Machine-learning estimates, not calculations

θ-aluminum(III) oxide [C2/m, No. 12], As atom occupying an O lattice site complexed with a Be atom occupying an Al lattice site / ML-HSE06 (remark: shallow levels aren't counted) / (0/+2) charge transition level below the CBM 4.48 eV
β-gallium sesquioxide [C2/m, No. 12], Fe atom occupying a Ga lattice site complexed with a Si atom occupying a Ga lattice site / estimated HSE06 (remark: shallow levels aren't counted) / (0/+1) charge transition level below the CBM 0.84 eV
diamond (carbon), substitutional Mg atom complexed with a N interstitial / ML-estimated HSE06 (remark: shallow levels aren't counted) / (-2/-1) charge transition level below the CBM 0.23 eV
wurtzite beryllium monoxide, F atom occupying an O lattice site complexed with a P atom occupying an O lattice site / ML-estimated HSE06 (remark: shallow levels aren't counted) / (0/+1) charge transition level below the CBM 6.8 eV